# Predictions of a model fitted to DFT

compound; symmetry; system; theory; remark; result
barium manganese aluminum oxide Ba₂₄Mn₇AlO₄₀; I4̄m2; Ag at an interstitial site (Agᵢ), in the growth limit that most favours this defect; ML-r2SCAN with HSE06 band edges; further charges may be stable; E_form (E_F at midgap) 1.77 eV
a-SiO₂/a-HfO₂ (oxide layer: 50% Nb + 50% Ti); -; -; ML-r2SCAN; "a learned potential made the glass; this method failed a lab check; the HfO2 is largely crystalline"; gate threshold voltage shift -0.164 V
SiGe (25% Ge)–SiGe (18.75% Ge) heterointerface grown on Si₀.₅Ge₀.₅(001); -; -; ML-HSE06 + spin-orbit coupling; this method failed a lab check; VBO (Si₀.₇₅Ge₀.₂₅ relative to Si₀.₈₁₂₅Ge₀.₁₈₇₅) 0.03 eV
P63/mmc MoS2(0001) on I-42d CdSnAs2(110), fit 3; -; -; ML-r2SCAN+rVV10; this method failed a lab check; W_sep 0.24 J m⁻²